1. Cu4Cr10P5O45 (C2/c): ML-r2SCAN+U shifted to the HSE06 gap refractive index at 589 nm 2.40
2. BiPd2LaSi (P4/nmm): ML-r2SCAN longitudinal sound speed 4.05 km/s